Estimated by a model fitted to DFT

## film of tetragonal CoPt (100) on cubic YbHg (110)
ML-estimated r2SCAN+rVV10 results
work of separation: 3.54 J/m²